{"formula": "Nb6In7FeNi7Pd43", "sg": "Pmma", "xc": "ML-r2SCAN meta-GGA", "predicted band gap [eV]": 0.00}
{"formula": "Ba4Ir2In5", "sg": "Cc", "xc": "ML-r2SCAN meta-GGA", "predicted band gap [eV]": 0.00}
{"formula": "ZrHf3Al4N8", "sg": "No. 166", "xc": "ML-r2SCAN meta-GGA", "predicted band gap [eV]": 0.00}
{"formula": "Cu19Pt6Pd7", "sg": "No. 174", "xc": "ML-r2SCAN meta-GGA", "predicted band gap [eV]": 0.00}
{"formula": "Rh3Ir3Zr8Hf4", "sg": "No. 97", "xc": "ML-r2SCAN meta-GGA", "predicted band gap [eV]": 0.00}
{"formula": "BaLa3Y2Sb2S4", "sg": "Fmmm", "xc": "ML-r²SCAN+rVV10", "predicted band gap [eV]": 0.00}
{"formula": "Cs3Y2BiTe6", "sg": "C2/m", "xc": "ML-r²SCAN+rVV10", "predicted band gap [eV]": 2.19}
{"formula": "Pt2NiCo", "sg": "No. 47", "xc": "ML-r2SCAN meta-GGA", "predicted band gap [eV]": 0.00}